{"compound": "hexagonal Ta2Al2Hg3O10", "space_group": "P63/m, hexagonal", "system": "evaluated at temperature T = 300 K", "method": "ML-r2SCAN meta-GGA", "phonon thermal conductivity of the isotopically pure crystal [W/mK]": 2.63}